Learned estimates of DFT results for possibly hypothetical materials (not calculations):

Formula; Symmetry; Method; ħω_p [eV]
CaNbRh3; #161; ML-r2SCAN; 2.67
Al8Au3GaPd3Si; #1; ML-r2SCAN; 4.83
Al2CaIr3; #12; ML-r2SCAN; 3.48
Sr8Ag2Zn; C2/m; ML-r2SCAN; 2.11
Rh2MnSb; I4/mmm; ML-r2SCAN; 5.20
BaCaYbSn2; C2/m; ML-r2SCAN; 1.07
MnO4; #8; ML-r2SCAN; 0.66
C7Lu4Te2Y8; #12; ML-r2SCAN; 1.59
Ti4Ga2CO; P-3m1; ML-r2SCAN; 3.05
BiHg4S4Tl; #216; ML-r2SCAN+rVV10; 0.52
Mo3Te5; R-3m; ML-r2SCAN; 1.11
PtYZn2; #63; ML-r2SCAN; 4.53